Machine-learning estimates, not calculations

## Rh(111) on B-ended Ta2B(001) (CuAl2 structure)
surrogate r²SCAN+rVV10 results
remark: this method has passed no lab check, and failed one on pairs that react
work of interfacial separation per unit area: 5.31 J/m2

## Mo₂N(001)/LaAsTe(101) stack
surrogate r²SCAN+rVV10 results
remark: this method failed a lab check: work of separation
interface separation energy: 1.46 J/m2

## CoAl(110)/BaMg₂Sb₂(0001) stack
surrogate r²SCAN+rVV10 results
remark: this method failed a lab check: work of separation
interface separation energy: 1.73 J/m2

## Fm-3m NbC(100) on P63/mmc Nb4AlC3(0001)
surrogate r²SCAN+rVV10 results
interface separation energy: 3.81 J/m2

## Fm-3m LaH2(111) on P6222 TaGe2(10-11)
surrogate r²SCAN+rVV10 results
interface separation energy: 2.2 J/m2

## Fm-3m YP(100) on P4/mmm MnPd(001)
surrogate r²SCAN+rVV10 results
interface separation energy: 2.77 J/m2

## TiRu(110)/RuSb₂(110) stack
surrogate r²SCAN+rVV10 results
remark: this method failed a lab check: work of separation
interface separation energy: 2.87 J/m2

## PtCoO₂(0001)/ZrMo₂(110) stack
surrogate r²SCAN+rVV10 results
interface separation energy: 6.79 J/m2

## V(100)/RbN₃(001) stack
surrogate r²SCAN+rVV10 results
remark: this method failed a lab check: work of separation
interface separation energy: 1.89 J/m2

## Cd(101̄1)/TaO₂(100) stack
surrogate r²SCAN+rVV10 results
interface separation energy: 0.6 J/m2

## PtGeSe(010)/cubic CsPbBr₃(100) stack
surrogate r²SCAN+rVV10 results
interface separation energy: 0.42 J/m2

## BaPd(010)/Ag₂BaS₂(101̄1) stack
surrogate r²SCAN+rVV10 results
remark: this method failed a lab check: work of separation
interface separation energy: 0.83 J/m2